Learned estimates of DFT results for known or invented materials (not simulated directly):

ML-hybrid DFT (HSE06) gives substitutional vanadium on the rhodium site in Sr$_2$RhNpO$_6$ in I4/m, No. 87 (remark: further charges may be stable) a (0/+1) charge transition level above the VBM of 1.2 eV.